Values estimated by a neural network for known or invented materials.

Interstitial V in TeS2 in Fd-3m (in the growth that favours it most) was studied in ML-r2SCAN with HSE06 band edges (remark: further charges may be stable), where its formation energy with Fermi level in mid gap equals 0.58 eV. Within ML-r2SCAN with HSE06 band edges, F vacancy in Cs2LiScF6 in Fm-3m (in the growth that favours it most) (remark: further charges may be stable) is found to have a formation energy with Fermi level in mid gap of -1.34 eV. Within ML-r2SCAN with HSE06 band edges, a Mg-on-Er substitution in In2ErO4Br in P4/mmm (at the defect's most favorable μ limit) (remark: further charges may be stable) is found to have a formation energy with Fermi level in mid gap of 1.71 eV. Within an ML model of the study of a defect (r2SCAN+rVV10, against HSE06's band edges, with one trapped carrier's self-interaction removed), Ge on Te's site in Cd4TeSe3 in Pmm2 (remark: further charges may be stable) is found to have a defect's formation energy in mid-gap, under the growth that favours it of 2.05 eV. A Cl-on-O substitution in Hf2Al2Ca2O9 in Pbcn (at the defect's most favorable μ limit) was studied in ML-r2SCAN with HSE06 band edges (remark: further charges may be stable), where its formation energy with Fermi level in mid gap equals 0.65 eV. Within an ML model of the study of a defect (r2SCAN, against HSE06's band edges, with one trapped carrier's self-interaction removed), a Tm-on-La substitution in La2SiO4Te in Pbcm (remark: further charges may be stable) is found to have a defect's formation energy in mid-gap, under the growth that favours it of 0.50 eV. Within ML-r2SCAN with HSE06 band edges, an O interstitial in La2Si2O7 in C2/m (at the defect's most favorable μ limit) (remark: further charges may be stable) is found to have a formation energy with Fermi level in mid gap of 1.31 eV. Within ML-r2SCAN with HSE06 band edges, antisite Cd on the Ti sublattice in TiCdTeO6 in P312 (at the defect's most favorable μ limit) (remark: further charges may be stable) is found to have a formation energy with Fermi level in mid gap of 3.42 eV. Within an ML model of the study of a defect (r2SCAN+rVV10, against HSE06's band edges), a Fe-on-Cd substitution in SnCdAg2SeS3 in Cm (remark: further charges may be stable) is found to have a defect's formation energy in mid-gap, under the growth that favours it of 0.40 eV. Within ML-r2SCAN with HSE06 band edges, N on O's site in BaZn(CO3)F2 in P63/m (in the growth that favours it most) (remark: further charges may be stable) is found to have a formation energy with Fermi level in mid gap of 2.41 eV. Within ML-r2SCAN with HSE06 band edges, antisite Tl on the K sublattice in Re2TlKO8 in P1 (at the defect's most favorable μ limit) (remark: further charges may be stable) is found to have a formation energy with Fermi level in mid gap of 0.07 eV. Within an ML model of the study of a defect (r2SCAN, against HSE06's band edges), interstitial H in AgPS in Pnma (remark: further charges may be stable) is found to have a defect's formation energy in mid-gap, under the growth that favours it of 1.45 eV. Within ML-r2SCAN+rVV10 with HSE06 band edges, a missing Se atom in GeSb4Se7 in P-3m1 (at the defect's most favorable μ limit) (remark: further charges may be stable) is found to have a formation energy with Fermi level in mid gap of 0.96 eV. Within ML-r2SCAN+rVV10 with HSE06 band edges, antisite S on the Ba sublattice in Ba2Sb2S5 in Ima2 (at the defect's most favorable μ limit) (remark: further charges may be stable) is found to have a formation energy with Fermi level in mid gap of 1.01 eV. Within ML-r2SCAN with HSE06 band edges, interstitial H in NbLuO4 in C2/c (at the defect's most favorable μ limit) (remark: further charges may be stable) is found to have a formation energy with Fermi level in mid gap of 0.76 eV. Within an ML model of the study of a defect (r2SCAN, against HSE06's band edges), antisite Cd on the Hf sublattice in Hf2CdCaO6 in R3 (remark: further charges may be stable) is found to have a defect's formation energy in mid-gap, under the growth that favours it of 0.86 eV. Within ML-r2SCAN+rVV10 with HSE06 band edges, a La-on-Hg substitution in BeHg2Te3 in Cmc2_1 (at the defect's most favorable μ limit) (remark: further charges may be stable) is found to have a formation energy with Fermi level in mid gap of 1.65 eV. A Ge interstitial in MgBa4Ge2N6 in Fddd (at the defect's most favorable μ limit) was studied in ML-r2SCAN with HSE06 band edges (remark: further charges may be stable), where its formation energy with Fermi level in mid gap equals 3.32 eV. Within ML-r2SCAN+rVV10 with HSE06 band edges, Cl on S's site in BiInS3 in P21/m (in the growth that favours it most) (remark: further charges may be stable) is found to have a formation energy with Fermi level in mid gap of -0.22 eV. A missing Zn atom in ZnLiAs in P4/nmm (at the defect's most favorable μ limit) was studied in ML-r2SCAN with HSE06 band edges (remark: further charges may be stable), where its formation energy with Fermi level in mid gap equals -0.12 eV. Within an ML model of the study of a defect (r2SCAN+rVV10, against HSE06's band edges), interstitial H in HgAl2F6 in Fd-3m (remark: further charges may be stable) is found to have a defect's formation energy in mid-gap, under the growth that favours it of 2.42 eV. Within ML-r2SCAN+rVV10 with HSE06 band edges, Mg on Te's site in Mg3BeTe4 in P-43m (in the growth that favours it most) (remark: further charges may be stable) is found to have a formation energy with Fermi level in mid gap of 3.57 eV. Bi on Ta's site in LuTaO4 in P21/c (in the growth that favours it most) was studied in ML-r2SCAN with HSE06 band edges (remark: further charges may be stable), where its formation energy with Fermi level in mid gap equals 1.17 eV. Within ML-r2SCAN with HSE06 band edges, Cr on Nb's site in Nb2Pd3Se8 in Pbam (in the growth that favours it most) (remark: further charges may be stable) is found to have a formation energy with Fermi level in mid gap of 0.92 eV. Within an ML model of the study of a defect (r2SCAN, against HSE06's band edges), interstitial Cu in TiAg2SrS4 in I222 (remark: further charges may be stable) is found to have a defect's formation energy in mid-gap, under the growth that favours it of 1.20 eV. Within an ML model of the study of a defect (r2SCAN+rVV10, against HSE06's band edges), a Sn-on-Sb substitution in BiSbO3 in P2_1/c (remark: further charges may be stable) is found to have a defect's formation energy in mid-gap, under the growth that favours it of 1.22 eV. F vacancy in CsHF2 in I4/mcm (in the growth that favours it most) was studied in ML-r2SCAN with HSE06 band edges (remark: further charges may be stable), where its formation energy with Fermi level in mid gap equals 0.40 eV. Within ML-r2SCAN+rVV10 with HSE06 band edges, a N-on-S substitution in GaS in R-3m (at the defect's most favorable μ limit) (remark: further charges may be stable) is found to have a formation energy with Fermi level in mid gap of 1.43 eV. Na on Cd's site in Cd3Se2S in Cc was studied in an ML model of the study of a defect (r2SCAN+rVV10, against HSE06's band edges, with one trapped carrier's self-interaction removed) (remark: further charges may be stable), where its defect's formation energy in mid-gap, under the growth that favours it equals 0.73 eV. Within ML-r2SCAN+rVV10 with HSE06 band edges, a missing Se atom in InGaAg2Se4 in I-4 (at the defect's most favorable μ limit) (remark: further charges may be stable) is found to have a formation energy with Fermi level in mid gap of 1.76 eV. Within ML-r2SCAN with HSE06 band edges, a N-on-O substitution in Y6TeO12 in R-3 (at the defect's most favorable μ limit) (remark: further charges may be stable) is found to have a formation energy with Fermi level in mid gap of 3.56 eV. A F-on-O substitution in CuNaBO3 in Pnma (at the defect's most favorable μ limit) was studied in ML-r2SCAN with HSE06 band edges (remark: further charges may be stable), where its formation energy with Fermi level in mid gap equals 1.29 eV.